| crystal | symmetry | method | reflectance (550 nm) [%] |
|---|---|---|---|
| Zr₅TaRh₄ | P4/mmm | ML-DFT-r2SCAN | 52.1 |
| GaNbSe₄ | C2/m | ML-r²SCAN+rVV10 | 37.0 |